Machine-learning estimates, not calculations

film of NbSe$_{2}$ (0001) (P6$_{3}$/mmc) on Cs$_{2}$O (10$\bar{1}$4) (R$\bar{3}$m)
functional: surrogate r²SCAN+rVV10
remark: this method failed a lab check: work of separation
ideal work of separation (W$_{sep}$): 0.64 J m-2

film of TiIr$_{3}$ (111) (Pm$\bar{3}$m) on CuBSe$_{2}$ (103) (I$\bar{4}$2d)
functional: surrogate r²SCAN+rVV10
remark: this method failed a lab check: work of separation
ideal work of separation (W$_{sep}$): 1.85 J m-2